A fitted model's guesses for real and hypothetical materials (not calculations).

ML-r²SCAN predicts that Rb2Pd3USe6 (rubidium palladium uranium selenide) [No. 69] has an effective mass (holes) of 4.0 mₑ. ML-HSE gives ZrCo$_{2}$SiC [Cmcm] a predicted energy band gap of 0.00 eV. ML-r2SCAN with HSE06 band edges predicts that Sc$_{3}$CoC$_{4}$/AlGaN$_{2}$(000$\bar{1}$) (remark: this method failed a lab check) has a Schottky barrier Φ$_{n}$ of 1.57 eV. ML-HSE06+SOC predicts that the junction between Ge and In$_{0.125}$Al$_{0.0625}$Ga$_{0.8125}$As, pseudomorphic on InP(001) (remark: this method failed a lab check) has a ΔE$_{c}$ (In$_{0.125}$Al$_{0.0625}$Ga$_{0.8125}$As relative to Ge) of 0.05 eV.